Compound & Space group & Method & T$_{vis}$ of a 10 nm film [%] \\
\hline
PdMg$_{5}$Si$_{4}$ & #123 & ML-r2SCAN meta-GGA & 31.9 \\
Y$_{3}$Co$_{2}$Rh$_{3}$ & #132 & ML-r2SCAN meta-GGA & 23.3 \\
PdCu$_{10}$Be$_{3}$MnZr$_{3}$ & #115 & ML-r2SCAN meta-GGA & 29.5 \\
Y3Ir3B2 & C2/m & ML-r2SCAN meta-GGA & 27.2 \\
GaCuAl2 & Fm-3m & ML-r2SCAN meta-GGA & 9.8 \\
InPtNi$_{2}$Sr & #107 & ML-r2SCAN meta-GGA & 29.5 \\
RuLa$_{2}$Ba & #166 & ML-r2SCAN meta-GGA & 26.2 \\
MgSr & #74 & ML-r2SCAN meta-GGA & 41.8 \\
PdRhHfSi & #119 & ML-r2SCAN meta-GGA & 21.2 \\
Pd$_{5}$MgSc$_{6}$ & #65 & ML-r2SCAN meta-GGA & 53.0 \\
LaHfTe$_{2}$ & #141 & ML-r²SCAN+rVV10 & 59.7 \\
Co$_{2}$Ho$_{15}$B$_{3}$S$_{17}$ & #12 & ML-r2SCAN meta-GGA & 60.1 \\
BaFe3Rh4 & R-3m & ML-r2SCAN meta-GGA & 18.1 \\
ZnAg$_{2}$Ca$_{3}$ & #123 & ML-r2SCAN meta-GGA & 52.6 \\
BaPd2Ag3 & P6/mmm & ML-r2SCAN meta-GGA & 39.8 \\
Zr6MnRu5 & Immm & ML-r2SCAN meta-GGA & 17.4 \\
SnGa$_{3}$Zn$_{3}$ & #194 & ML-r2SCAN meta-GGA & 9.6 \\
Nb$_{3}$Ga$_{3}$Sc$_{2}$ & #191 & ML-r2SCAN meta-GGA & 20.6 \\
PtPd$_{2}$Hf$_{2}$ & #127 & ML-r2SCAN meta-GGA & 33.8 \\
Pt$_{4}$Sr$_{2}$N$_{2}$P & #119 & ML-r2SCAN meta-GGA & 40.3 \\
Sr3Ir4Sb4 & Immm & ML-r2SCAN meta-GGA & 35.2 \\
AlPd$_{2}$Ba$_{2}$ & #15 & ML-r2SCAN meta-GGA & 37.9 \\
PtIn$_{2}$ & #157 & ML-r²SCAN+rVV10 & 26.7 \\
Ag$_{4}$Ca$_{3}$Ge$_{2}$ & #12 & ML-r2SCAN meta-GGA & 27.8 \\